Compound, Symmetry, Case, Method, Ionisation energy [eV]
SrAuSnF7, C2/m, "(11-4) surface, from the bulk band edges", ML-r2SCAN meta-GGA, 6.76
monoclinic CsAs4O6(N3), P2_1, "(001) facet, from the bulk band edges", ML-HSE06 hybrid DFT, 6.10
orthorhombic SrZnGe3S8(010) surface, Pmn2_1, from the bulk band edges, ML-HSE06 hybrid DFT, 6.96
hexagonal W2Si3As3SeS3(21-30) surface, P-6, from the bulk band edges, ML-r²SCAN+rVV10, 5.21